Properties predicted by machine learning for real and hypothetical materials.

| compound | space group | case | functional | volumetric heat capacity at constant volume [MJ/(m³ K)] |
|---|---|---|---|---|
| MgZnTe2 | Pna21 | at 300 K | ML-r2SCAN meta-GGA | 1.27 |
| HgGa2Si2O8 | P21/c | T/K = 300 | ML-r2SCAN meta-GGA | 2.02 |
| K2Ge4Mn2Si4O15 | Imm2 | T/K = 300 | ML-r2SCAN+U | 1.93 |
| Sr3N2 | C2/m | T/K = 300 | ML-r2SCAN meta-GGA | 1.69 |
| MgSbF7 | P-1 | T/K = 300 | ML-r2SCAN meta-GGA | 2.50 |
| Ca3AlZn3Ir2O12 | P42mc | T/K = 300 | ML-r2SCAN meta-GGA | 2.65 |
| Ca2Be3Cd3S8 | Pm | at 300 K | ML-r2SCAN meta-GGA | 1.71 |
| Fr2Tm3TlSi3S12 | P212121 | T/K = 300 | ML-r2SCAN+rVV10 | 1.44 |
| ordered Zn2Mo0.5W0.5O4 | P4/nmm | T/K = 300 | ML-r2SCAN meta-GGA | 2.78 |
| Ca2La2Fe4O11 | Cmmm | T/K = 300 | ML-r2SCAN+U | 2.74 |
| EuIn5BIO10 | P63/mmc | T/K = 300 | ML-r2SCAN meta-GGA | 2.27 |
| ZnGaRhO4 | Imma | T/K = 300 | ML-r2SCAN meta-GGA | 2.90 |
| Cs2NaVCl6 | Fm-3m | T/K = 300 | ML-r2SCAN+U+rVV10 | 1.44 |
| CsKCuF6 | Cm | at 300 K | ML-r2SCAN meta-GGA | 2.21 |
| ScCr2VO6 | R3 | at 300 K | ML-r2SCAN+U | 2.97 |
| TbOBr | P4/nmm | at 300 K | ML-r2SCAN meta-GGA | 1.78 |
| BaMnPF | P4/nmm | at 300 K | ML-r2SCAN meta-GGA | 1.85 |
| Zn2PdF8 | C2/m | T/K = 300 | ML-r2SCAN+U | 2.89 |
| In2GaHg3H6N3 | R-3m | at 300 K | ML-r2SCAN+rVV10 | 1.99 |
| SnSe2S6 | R3 | T/K = 300 | ML-r2SCAN+rVV10 | 1.52 |
| NdHfAsO6 | P42nm | at 300 K | ML-r2SCAN meta-GGA | 2.55 |
| Mg2BaN2 | P-3m1 | at 300 K | ML-r2SCAN meta-GGA | 2.18 |
| NiZr(AsO4)2 | I-4m2 | at 300 K | ML-r2SCAN meta-GGA | 2.59 |
| Cd2B2O5 | P-1 | T/K = 300 | ML-r2SCAN meta-GGA | 2.34 |